Q: What does ML-HSE06 + spin-orbit coupling give for Si0.25Ge0.75/Cd0.6875Mg0.3125Se0.9375Te0.0625, strained to In0.125Ga0.875As (001) (remark: this method failed a lab check)?
A: The hole barrier from Si0.25Ge0.75 into Cd0.6875Mg0.3125Se0.9375Te0.0625 is 1.20 eV.